Formula & Symmetry & Functional & Mean electron mass [electron masses] \\
\hline
rhombohedral Rb$_2$PuTl$_2$Bi$_3$O$_8$ & R-3m, No. 166 & ML-r²SCAN & 0.88 \\
monoclinic Cu$_6$Ru$_3$Cl$_8$F$_{16}$ & C2/m, No. 12 & ML-r²SCAN & 15.1 \\
AlCr7GaFe7O24 & R3 & ML-r2SCAN+U & 11.5 \\
C16H20AuN4KO4Se6 & P-1 & ML-r2SCAN+rVV10 & 2.9 \\
NiH22C24N8O12 & P-3m1 & ML-r2SCAN+rVV10 & 6.7 \\
tetragonal Cd$_2$CrF$_6$ (cadmium chromium fluoride) & P4$_2$/mnm, No. 136 & ML-r2SCAN+U & 0.48 \\
tetragonal NH$_6$SbO$_4$ & I-42d, No. 122 & ML-r²SCAN & 0.53 \\
CsLiNiAs2 & Cmcm & ML-r²SCAN & 0.72 \\
Ni2V3P6TeO24 & R3 & ML-r2SCAN+U & 21.6 \\
cubic Na$_2$PdH$_6$ (sodium palladium hydride) & Fm-3m, No. 225 & ML-r²SCAN & 0.46 \\
orthorhombic Rb$_2$Zn$_2$HfS$_5$ (rubidium zinc hafnium sulfide) & Cmcm, No. 63 & ML-r²SCAN & 0.59 \\
La2TiO5 & Cmcm & ML-r2SCAN+rVV10 & 3.2 \\
trigonal Na$_5$Zn$_2$Cd$_3$In$_5$Cl$_{30}$ & P-31c, No. 163 & ML-r2SCAN+rVV10 & 0.56 \\
ZnAs6Se6 & P31 & ML-r2SCAN+rVV10 & 0.65 \\
monoclinic Ba$_2$Ra$_2$MgRe$_2$O$_{12}$ & C2/m, No. 12 & ML-r²SCAN & 1.41 \\
tetragonal GaZrMoO$_6$ (gallium zirconium molybdenum oxide) & P4$_2$nm, No. 102 & ML-r2SCAN+U & 4.9 \\
monoclinic NaLaO$_2$ (sodium lanthanum oxide) & P2$_1$/c, No. 14 & ML-r²SCAN & 0.61 \\
orthorhombic K$_2$CaTb$_2$Sn$_3$Te$_8$ & Ima2, No. 46 & ML-r²SCAN & 0.28 \\
CaMgS2 & I41/amd & ML-r²SCAN & 0.44 \\
tetragonal Sr$_2$SeS$_5$ & I4mm, No. 107 & ML-r²SCAN & 0.55 \\
tetragonal WOBr$_4$ & I4, No. 79 & ML-r2SCAN+rVV10 & 1.25 \\
orthorhombic C$_3$H$_7$NS & P2$_1$2$_1$2$_1$, No. 19 & ML-r2SCAN+rVV10 & 2.9 \\
triclinic Ba$_2$Al$_3$O$_6$F & P-1, No. 2 & ML-r²SCAN & 0.45 \\
hexagonal CaGe$_2$As$_2$H$_4$O$_{12}$ & P6$_3$/mmc, No. 194 & ML-r²SCAN & 0.46 \\
LaAg(SO4)2 & R-3 & ML-r²SCAN & 6.1 \\
Zn3TeO6 & R-3 & ML-r²SCAN & 0.28 \\
Ca3LaH9 & P3 & ML-r²SCAN & 1.23 \\
hexagonal SrCoSc$_2$S$_6$ (strontium cobalt scandium sulfide) & P6$_3$/mcm, No. 193 & ML-r²SCAN & 3.9 \\
triclinic C$_{13}$H$_9$NO$_5$ & P-1, No. 2 & ML-r2SCAN+rVV10 & 7.3 \\
rhombohedral Bi$_2$PoSe$_2$ & R3m, No. 160 & ML-r2SCAN+rVV10 & 0.160 \\
RaZrO3 & Pm-3m & ML-r2SCAN+rVV10 & 0.54 \\
hexagonal LiNbSe$_2$ (lithium niobium selenide) & P6$_3$/mmc, No. 194 & ML-r²SCAN & 0.61 \\